Estimated by a model fitted to DFT

orthorhombic HfSi<sub>2</sub> (010)/orthorhombic YGe (001) interface / estimated r2SCAN+rVV10 / work of separation 2.25 J m⁻²
P-3m1 TiTe2(0001) on Fm-3m NaF(100) / estimated r2SCAN+rVV10 (remark: this method failed a lab check: work of separation) / work of separation 0.19 J m⁻²
cubic ScPt (111)/cubic HfO<sub>2</sub> (111) interface / estimated r2SCAN+rVV10 (remark: this method failed a lab check: work of separation) / work of separation 1.43 J m⁻²
CuPd (110) in contact with N-terminated Ta<sub>2</sub>N (0001) / estimated r2SCAN+rVV10 (remark: this method has passed no lab check, and failed one on pairs that react) / work of separation 2.23 J m⁻²